Estimates for ideal, clean interfaces

film of tetragonal MnGa(001) on tetragonal ZrO2(001) by ML-r²SCAN+rVV10 (remark: this method failed a lab check: work of separation) → work per unit area to separate the interface into two free surfaces 1.84 J m-2
Fm-3m Pt(100) on P6/mmm YbSi2(11-21) by ML-r²SCAN+rVV10 → work per unit area to separate the interface into two free surfaces 4.91 J m-2